FeNi(001) grown on Mg₂PN₃(100)
functional: ML-r2SCAN+rVV10
remark: this method failed a lab check
work of separation (WoS): 1.72 J m⁻²

Fm-3m ScN(100) on P4/nmm WO3(001)
functional: ML-r2SCAN+rVV10
remark: this method failed a lab check
work of separation (WoS): 0.70 J m⁻²

R-3m KErTe2(10-14) on P63/mmc MnTe(10-12)
functional: ML-r2SCAN+rVV10
remark: this method failed a lab check
work of separation (WoS): 0.59 J m⁻²

BaSiN₂(010) grown on BaTe(100)
functional: ML-r2SCAN+rVV10
remark: this method failed a lab check
work of separation (WoS): 0.35 J m⁻²